Surrogate-model predictions

- wurtzite AlN (P63mc), La_Al substitutional defect adjacent to interstitial N: ML-HSE06 binding energy in the neutral charge state 0.46 eV
- zinc-blende GaP, Ag_Ga-Zr_Ga pair: ML-estimated HSE06 binding energy (positive if they attract) (Ag_Ga(-1) + Zr_Ga(+1) → Ag_Ga–Zr_Ga(0)) 0.51 eV
- germanium, substitutional Be on the Ge site and Be at a site normally held by Ge on neighbouring sites: ML-HSE06 (remark: shallow levels aren't counted) -3/-4 level relative to the VBM 0.54 eV
- bulk 2H-MoS2, H_i-O_i pair: estimated HSE06 (remark: shallow levels aren't counted) ε(+1/0) above the valence band maximum 1.01 eV
- β-Ga2O3, O_Ga substitutional defect with a single Ga interstitial as its nearest neighbour: estimated HSE06 fixed-charge binding energy for O_Ga(-1) + Ga_i(+2) → O_Ga–Ga_i(+1) 5.16 eV
- alpha-quartz GeO2, P at a site normally held by Ge immediately neighbouring interstitial Cu: ML-predicted HSE06 energy released by the reaction P_Ge(+1) + Cu_i(-1) → P_Ge–Cu_i(0) 1.62 eV
- TiN (Fm-3m), vacancy-mediated B_N (V_N partner), rock-salt: surrogate r2SCAN activation energy for migration 4.27 eV
- zinc-blende AlAs, substitutional S on the As sublattice diffusing with a As vacancy with charge 0: estimated r2SCAN migration barrier 2.53 eV
- monoclinic ZrO2, P occupying one O site and substitutional La on the Zr site side by side: ML-HSE06 binding energy, neutral complex from neutral partners 2.66 eV
- SiO2 (P3221), vacancy-mediated P diffusion, α-quartz, on O's site, paired with a vacancy of O, charge +1: ML-r2SCAN migration barrier 4.02 eV
- wurtzite BeO, nearest-neighbor pair of an extra, interstitial fluorine atom and substitutional rhenium on the beryllium sublattice: surrogate HSE06 (remark: shallow levels aren't counted) thermodynamic +2/+1 level above the valence band 2.43 eV
- diamond, interstitial Ag atom in charge state 0: ML-predicted HSE06 rate-limiting migration barrier 2.04 eV
- zinc-blende ZnS (F-43m), V_Zn-Li_i pair: estimated HSE06 (remark: shallow levels aren't counted) ε(+1/-1) − E_V 0.37 eV
- InGaZnO4 (P2/m), complex of Mg at a site normally held by In and Cd on the Zn sublattice at nearest-neighbour separation, an ordered alloy: estimated HSE06 binding energy (positive if they attract) (Cd_Zn(0) + Mg_In(0) → Cd_Zn–Mg_In(0)) 0.16 eV
- beta-SiC, complex of substitutional Cl on the C sublattice and W on the Si site: ML-estimated HSE06 (remark: shallow levels aren't counted) transition level above valence band (+3/+2) 1.25 eV
- polar orthorhombic HfO2, substitutional Mg on the Hf sublattice next to a P atom occupying an O site: estimated HSE06 (remark: shallow levels aren't counted) transition level above valence band (+5/+3) 1.53 eV
- rock-salt MgO, La on Mg's site next to Nb on Mg's site: estimated HSE06 (remark: shallow levels aren't counted) +3/+2 level relative to the VBM 3.22 eV
- wurtzite GaN, Si occupying one N site next to As substituting for N: ML-predicted HSE06 neutral-state association energy 0.56 eV
- tungstenite (WS2) (P63/mmc), substitutional Fe on the W site as a nearest neighbour of B substituting for W: ML-estimated HSE06 pair binding energy at total charge -2 0.09 eV
- wurtzite ZnO (P63mc), 1NN complex of substitutional Mg on the Zn site with the N_O substitutional defect: estimated HSE06 binding energy (positive if they attract) (Mg_Zn(0) + N_O(-1) → Mg_Zn–N_O(-1)) -0.16 eV
- cubic In2O3, S replacing an O atom beside a Re atom occupying an In site: ML-HSE06 (remark: shallow levels aren't counted) location of ε(+3/+2) above the valence band edge 1.75 eV
- HfSiO4, mobile interstitial Mo with charge +1, zircon-type: surrogate HSE06 activation energy for migration 1.09 eV
- alpha-Al2O3 (R-3c), first-neighbour pair formed by one C atom in place of a host O atom and the Sn_Al substitutional defect: ML-estimated HSE06 (remark: shallow levels aren't counted) thermodynamic charge transition level (+5/+4) from the valence band 1.11 eV
- cubic BAs (F-43m), F on the As site paired with a K atom at an interstitial site: ML-estimated HSE06 (remark: shallow levels aren't counted) +2/+1 thermodynamic level (from VBM) 0.19 eV